Output of a DFT surrogate for known or invented materials

When MoNi3 on InP(110) is calculated with ML-r2SCAN with HSE06 band edges (remark: this method failed a lab check), the n-SBH is 0.3 eV.
When Ni on Si(110) is calculated with ML-r2SCAN with HSE06 band edges (remark: this method failed a lab check), the n-SBH is 0.5 eV.
We ran ML-r2SCAN with HSE06 band edges on Zr3Au on InAlAs2(001) (remark: this method failed a lab check) and found that its n-SBH is 0.4 eV.
We ran ML-r2SCAN with HSE06 band edges on NbSn2 on ZnS(001) (remark: this method failed a lab check) and found that its n-SBH is 1.4 eV.
When MoIr on In2AsP(001) is calculated with ML-r2SCAN with HSE06 band edges (remark: this method failed a lab check), the n-SBH is 0.0 eV.
When ZrGa on GaP(110) is calculated with ML-r2SCAN with HSE06 band edges (remark: this method failed a lab check), the n-SBH is 1.1 eV.
We ran ML-r2SCAN with HSE06 band edges on LuSi on diamond(110) (remark: this method failed a lab check) and found that its n-SBH is 4.3 eV.
When VPt3 on AlN(10-10) is calculated with ML-r2SCAN with HSE06 band edges (remark: this method failed a lab check), the n-SBH is 3.0 eV.